Machine-learning estimates, not calculations

Calculations on one B atom in place of a host Mg atom and Re occupying one Mg site side by side in rock-salt MgO with estimated HSE06 (remark: shallow levels aren't counted) yield a ε(+1/0) above the valence band maximum of 4.82 eV.
Calculations on an O interstitial beside Bi in place of one Si atom in 4H-SiC with ML-predicted HSE06 (remark: shallow levels aren't counted) yield a transition level for -1/-3 relative to the VBM of 3.1 eV.
Calculations on a complex of O at an interstitial site and one Fe atom in an interstitial position at nearest-neighbour separation in SiGe, ordered as zinc blende (the real alloy is random) with surrogate HSE06 (remark: shallow levels aren't counted) yield a +1/0 ionization level above the VBM of 0.52 eV.
With ML-predicted HSE06, we obtain for substitutional Be on the Si site and a vacant N site on neighbouring sites in β-Si3N4 (remark: shallow levels aren't counted) a -2/-3 charge-state transition energy above the VBM of 5.07 eV.
Calculations on one Mo atom in place of a host Zn atom immediately neighbouring Ti occupying one Zn site in zinc-blende ZnS in F-43m with surrogate HSE06 (remark: shallow levels aren't counted) yield a transition level above valence band (+1/0) of 2.07 eV.
Calculations on I in interstitial configuration carrying total charge +3 in rutile SnO2 with ML-HSE06 yield a long-range migration barrier of 1.31 eV.
With ML-predicted r2SCAN, we obtain for vacancy-mediated Sn_Au (V_Au partner) in fcc Au a kinetic barrier to long-range diffusion of 0.53 eV.
Calculations on Sn substituting for Sr next to an extra, interstitial Fe atom in tetragonal SrTiO3 in I4/mcm with estimated HSE06 yield a complex binding energy, Sn_Sr(+2) + Fe_i(+1) → Sn_Sr–Fe_i(+3) of 0.22 eV.
Calculations on interstitial Hf next to interstitial K in ferroelectric orthorhombic HfO2 with ML-predicted HSE06 yield a binding energy for Hf_i(-2) + K_i(+1) → Hf_i–K_i(-1) of 0.81 eV.
With estimated r2SCAN, we obtain for the W_Ni–V_Ni complex in fluorite-type NiSi2 a migration barrier of 3.43 eV.
With estimated HSE06, we obtain for the Hf-on-Ge substitution with the S-on-O substitution as its nearest neighbour in quartz-type GeO2 (remark: shallow levels aren't counted) a transition level below conduction band (+2/+1) of 3.81 eV.
Calculations on Sb_i in charge state -1 in tetragonal ZrO2 with ML-estimated r2SCAN yield a migration energy of 1.02 eV.
Calculations on an interstitial Cl atom next to the V_Ga defect in zinc-blende GaAs with ML-HSE06 (remark: shallow levels aren't counted) yield a (0/-1) level measured from the valence band maximum of 0.34 eV.
Calculations on I on O's site next to Zr on In's site in bixbyite In2O3 with ML-estimated HSE06 yield a neutral-state association energy of -0.42 eV.
With estimated HSE06, we obtain for a complex of Cd substituting for Zr and La in place of one Hf atom in HfZrO4 in Pc (an ordered alloy) (remark: shallow levels aren't counted) a -1/-3 level relative to the VBM of 1.46 eV.
With estimated HSE06, we obtain for B occupying one Si site directly beside one As atom in place of a host Si atom in α-quartz SiO2 (remark: shallow levels aren't counted) a position of the +1/0 level above the VBM of 0.73 eV.
Calculations on Br_int [+1] in ZrSiO4 (zircon-type) with estimated r2SCAN yield a diffusion barrier of 0.27 eV.
Calculations on one Ti atom in place of a host Ga atom directly beside one F atom in an interstitial position in beta-Ga2O3 in C2/m with ML-HSE06 yield a binding energy in the neutral charge state of 2.99 eV.
With estimated HSE06, we obtain for La on Ga's site next to a vacancy of As in In0.5Ga0.5As, with In and Ga in alternate (001) planes (the real alloy is mostly random) a binding energy of the +1 complex of 0.65 eV.
With ML-predicted HSE06, we obtain for Re migration by the vacancy mechanism in TiO2 in P42/mnm (rutile, on Ti's site, paired with a vacancy of Ti, charge -1) a rate-limiting migration barrier of 2.5 eV.
With ML-estimated HSE06, we obtain for the F_O substitutional defect adjacent to Na substituting for In in crystalline InGaZnO4, with Ga and Zn ordered in rows (remark: shallow levels aren't counted) a 0/-1 ionization level above the VBM of 0.62 eV.
With ML-predicted HSE06, we obtain for a F interstitial beside a N_O substitution in cuprite (Cu2O) (remark: shallow levels aren't counted) an energy of the -1/-2 transition above the valence band top of 1.48 eV.
With ML-estimated HSE06, we obtain for a Mo atom occupying a Zn site next to a H atom at an interstitial site in zinc-blende ZnTe a fixed-charge binding energy (q = -1) of 0.38 eV.
Calculations on substitutional In on the Ga site and Si at a site normally held by P side by side in zinc-blende GaP with ML-predicted HSE06 yield a binding energy of the -1 complex of -0.06 eV.